Neural-network predictions (not calculations)

Compound & Space group & Theory & E(lowest non-FM order) − E(FM) [meV per magnetic atom] \\
\hline
FeCo$_2$SnSb$_{21}$C$_3$ & Cmc2$_1$ & ML-DFT (PBEsol) & -3 \\